Values estimated by a neural network for possibly hypothetical materials (not calculations)

Crystal	Functional	Remark	Work of separation [J/m²]
Nb<sub>3</sub>Te<sub>4</sub>(11-20) [P6<sub>3</sub>/m] on a MoTe<sub>2</sub>(0001) [P6<sub>3</sub>/mmc] substrate	ML-r2SCAN+rVV10	this method failed a lab check	0.25
KLuS<sub>2</sub>(10-14) [R-3m] on a Cu(100) [Fm-3m] substrate	ML-r2SCAN+rVV10	this method failed a lab check	1.22
Pna21 ZnCl2(100) on Cmc21 Bi2GeO5(110)	ML-r2SCAN+rVV10	this method failed a lab check	0.90
Pm-3m KMgH3(100) on Fm-3m ZrO2(111)	ML-r2SCAN+rVV10	this method failed a lab check	0.66
P63/mmc V2AlC(0001) on Fm-3m CaTe(100)	ML-r2SCAN+rVV10	this method failed a lab check	1.56
I4/mmm K2MgH4(001) on Fm-3m PbSe(100)	ML-r2SCAN+rVV10	this method failed a lab check	0.40
Fd-3m MgAl2O4(111) on P-4m2 InGaP2(100) [zincblende (110)]	ML-r2SCAN+rVV10	this method failed a lab check	1.69
P63/mmc Ho(10-10) on R-3m CuAlO2(01-12)	ML-r2SCAN+rVV10	this method failed a lab check	1.97
Pmmn Cu3Sn(100) on P-62m CaAgP(10-10)	ML-r2SCAN+rVV10	this method failed a lab check	1.76
CaI<sub>2</sub>(0001) [P-3m1] on a Zr(0001) [P6<sub>3</sub>/mmc] substrate	ML-r2SCAN+rVV10	this method failed a lab check	0.78
Li<sub>3</sub>Sb(110) [Fm-3m] on a Ta<sub>2</sub>Te<sub>3</sub>(20-1) [C2/m] substrate	ML-r2SCAN+rVV10	this method failed a lab check	0.43
MgS(100) [Fm-3m] on a Cu(111) [Fm-3m] substrate, lattice match 2	ML-r2SCAN+rVV10	this method failed a lab check	1.10
GaP(100) [F-43m] on a Zn<sub>3</sub>Mo<sub>2</sub>O<sub>9</sub>(10-2) [P2<sub>1</sub>/m] substrate	ML-r2SCAN+rVV10	this method failed a lab check	0.90
Fm-3m CoO(100) on F-43m AlAs(110)	ML-r2SCAN+rVV10	this method failed a lab check	0.78
MgMoO<sub>4</sub>(110) [C2/m] on a SrTiO<sub>3</sub>(110) [Pm-3m] substrate	ML-r2SCAN+rVV10	this method failed a lab check	0.87
ZrH<sub>2</sub>(101) [I4/mmm] on a MoS<sub>2</sub>(0001) [R3m] substrate	ML-r2SCAN+rVV10	this method failed a lab check	0.77
Si(100) [Fd-3m] on a TbPO<sub>4</sub>(100) [I4<sub>1</sub>/amd] substrate	ML-r2SCAN+rVV10	this method failed a lab check	0.86
Pna21 ZnCl2(010) on Fm-3m TiN(100)	ML-r2SCAN+rVV10	this method failed a lab check	0.80
P63/mmc Pt2B(0001) on R-3m KNdS2(10-14)	ML-r2SCAN+rVV10	this method failed a lab check	1.33
PbF<sub>2</sub>(111) [Fm-3m] on a SrAu<sub>2</sub>O<sub>4</sub>(110) [I4<sub>1</sub>/a] substrate	ML-r2SCAN+rVV10	this method failed a lab check	1.28
WP<sub>2</sub>(021) [Cmc2<sub>1</sub>] on a CdZnTe<sub>2</sub>(100) [P-4m2] [zincblende (110)] substrate	ML-r2SCAN+rVV10	this method failed a lab check	0.64
PbZrO<sub>3</sub>(001) [Pbam] on a ScAuSn(110) [F-43m] substrate	ML-r2SCAN+rVV10	this method failed a lab check	1.65
Nb<sub>4</sub>AlC<sub>3</sub>(0001) [P6<sub>3</sub>/mmc] on a LiB<sub>3</sub>O<sub>5</sub>(210) [Pna2<sub>1</sub>] substrate	ML-r2SCAN+rVV10	this method failed a lab check	1.20
Hf(0001) [P6<sub>3</sub>/mmc] on a TiB<sub>2</sub>(0001) [P6/mmm] substrate, lattice match 3	ML-r2SCAN+rVV10	this method failed a lab check	6.85